| formula | space group | system | method | remark | result |
|---|---|---|---|---|---|
| monoclinic aluminum niobate (001)/rhombohedral RbNdO$_{2}$(10$\bar{1}$4) stack | - | - | ML-r2SCAN+rVV10 | this method failed a lab check | work of separation 0.95 J/m² |
| CoC$_{6}$H$_{2}$O$_{4}$N$_{2}$·2H$_{2}$O | P$\bar{1}$, No. 2 | (01$\bar{2}$) facet, from the bulk band edges | ML-hybrid DFT (HSE06) | - | ionization potential 6.64 eV |
| a-SiO$_{2}$/a-HfO$_{2}$ heterostructure with a ternary oxide interlayer of 75 cation% Pa and 25 cation% Bi | - | - | ML-DFT (r2SCAN) | a learned potential made the glass; this method failed a lab check; the HfO2 is largely crystalline | threshold shift -0.317 V |
| Ca$_{2}$EuZn$_{2}$Pt$_{9}$Rh$_{4}$ | P$\bar{3}$1m, No. 162 | - | ML-DFT (r2SCAN) | - | plasma frequency 3.09 eV |
| Fm-3m PtIn2(111) on I-42d SiO2(001) | - | - | ML-r2SCAN+rVV10 with HSE06 band edges | this method failed a lab check | electron barrier 3.46 eV |
| NaLuO$_{2}$ | R$\bar{3}$m, No. 166 | (01$\bar{1}$8) facet, from the bulk band edges | ML-DFT (r2SCAN) | - | ionization potential 4.77 eV |
| non-crystalline titanium germanium yttrium oxide (Ge/(Ti+Ge+Y) = 0.35, Y/(Ti+Ge+Y) = 0.09) | - | - | ML-r2SCAN+rVV10 | a learned potential made the glass | formation energy -2.79 eV/atom |
| LaAl$_{3}$GaCu$_{3}$O$_{9}$ | P$\bar{1}$, No. 2 | - | ML-DFT (r2SCAN) | - | electronic permittivity 4.57 |